ML-r2SCAN shifted to the HSE06 gap predicts that Ca2Fe2Bi2Te2O5 [P-1] has an estimated onset above band gap of 0.299 eV.

ML-DD-r2SCANH with spin-orbit coupling predicts that AgPbSbTe3 [P3m1] has an excess of the least direct gap over the band gap by DD-r2SCANH of 0.205 eV.

ML-r²SCAN gives Ca5YScAg5Ru [R-3] a lowest plasma frequency of 2.77 eV.

ML-r²SCAN gives Ca8Ga4Sn3GeN12 [Cm] a Young's modulus of 148 GPa.

ML-r2SCAN+rVV10 gives La6AlGaNO [P21/m] a resistivity times mean free path of 34.5 ×10⁻¹⁶ Ω m².

ML-r2SCAN+rVV10 with HSE06 band edges gives a missing Se atom in InGeSe [R-3m] (optimal growth conditions for forming the defect) (remark: further charges may be stable) a formation energy with Fermi level at valence band top (charge +1) of 1.73 eV.

ML-r²SCAN gives HfVZn4 [F-43m] an interband ε2 (0.5 eV) of 42.0.

ML-r²SCAN gives Ba6AlCuIr3Se5 [Immm] a least unscreened plasma energy over polarisations of 0.13 eV.

ML-r²SCAN predicts that Cu2In2SeS3 [C2] has an isochoric specific heat at 298 K of 0.347 J/(g K).

ML-HSE06+SOC predicts that the In0.375Ga0.625As0.875Sb0.125–In0.4375Al0.4375Ga0.125As0.875P0.125 heterointerface on InP(001) has an estimated first layer's gap of 0.500 eV.

ML-r2SCAN with HSE06 band edges gives Mg on the Se site in MgSeO4 (magnesium selenate) [P2/c] (optimal growth conditions for forming the defect) (remark: further charges may be stable) a formation energy with Fermi level at valence band top (charge +2) of 4.14 eV.

ML-r2SCAN+rVV10 predicts that ZnAlP2S6 [C2] has an electron density of states mass of 0.92 m_e.